Estimates from a network trained on simulations (not calculations)

With ML-r²SCAN, we obtain for SrPdSiO5 [C2/c] a hole density-of-states effective mass of 5.0 mₑ. Calculations on KScHf2O6 [C2/c] with ML-r²SCAN yield an energy difference between the first and second conduction bands of 0.23 eV. With ML-r²SCAN, we obtain for ScORh [Imma] an ε1 at 633 nm of 2.8. With ML-r²SCAN, we obtain for a neutral N vacancy in Ti3Ga3N [Fd-3m] (N-rich) a formation energy of the unrelaxed defect of 3.98 eV.